Crystal, Method, Remark, WF_eff [eV]
Fe3Mn deposited on Al2O3, ML-r2SCAN, a learned potential made the glass; this method failed a lab check, 4.35
"crystalline Al3Mo deposited on ZrO2, with 7 O/nm² at the interface", ML-r2SCAN, a learned potential made the glass; this method failed a lab check, 3.61
"Pb3Zr deposited on Al2O3, with 4.5 O/nm² at the interface", ML-r2SCAN, a learned potential made the glass; this method failed a lab check, 4.48
crystalline Hf3TiC4 deposited on HfO2, ML-r2SCAN, a learned potential made the glass; this method failed a lab check, 4.68
crystalline Cr3Hf deposited on ZrO2, ML-r2SCAN, a learned potential made the glass; this method failed a lab check, 3.66
"IrRu deposited on ZrO2, with 4.5 O/nm² at the interface", ML-r2SCAN, a learned potential made the glass; this method failed a lab check, 5.17
crystalline MgHf on amorphous HfO2 with 2 O/nm² between them, ML-r2SCAN, a learned potential made the glass; this method failed a lab check, 3.45
Cd3Ag on amorphous HfO2, ML-r2SCAN, a learned potential made the glass; this method failed a lab check, 3.87
RuY on amorphous HfO2 with 2 O/nm² between them, ML-r2SCAN, a learned potential made the glass; this method failed a lab check, 3.43
crystalline NbZrN2 deposited on ZrO2, ML-r2SCAN, a learned potential made the glass; this method failed a lab check, 3.52
SrMg deposited on Al2O3, ML-r2SCAN, a learned potential made the glass; this method failed a lab check, 3.27
CoPt deposited on HfO2, ML-r2SCAN, a learned potential made the glass; this method failed a lab check, 4.81
Lu on amorphous HfO2, ML-r2SCAN, a learned potential made the glass; this method failed a lab check, 3.34
crystalline Ti3WN4 deposited on Al2O3, ML-r2SCAN, a learned potential made the glass; this method failed a lab check, 3.42
"NbW deposited on HfO2, with 4.5 O/nm² at the interface", ML-r2SCAN, a learned potential made the glass; this method failed a lab check, 4.09
NiPd deposited on SiO2, ML-r2SCAN, a learned potential made the glass; this method failed a lab check, 4.60